Compound & Space group & Functional & Remark & Result \\
\hline
YRh₂Si₂C & I4/mmm & ML-r²SCAN & - & bulk modulus K 186 GPa \\
TiSi(110) (FeB structure) with an In(101) overlayer & - & ML-r2SCAN+rVV10 & this method failed a lab check & interfacial cleavage energy 1.53 J m⁻² \\
Ba₈YZrTi₅SbO₂₄ & Cm & ML-r²SCAN & - & bulk modulus K 134 GPa \\
KTa0.5Sb0.5O3/YGa0.25Lu0.75O3 on SrTiO3(001) & - & an ML model of a dielectric-dependent hybrid+SOC & this method failed a lab check & valence band offset of KTa₀.₅Sb₀.₅O₃ with respect to YGa₀.₂₅Lu₀.₇₅O₃ -0.96 eV \\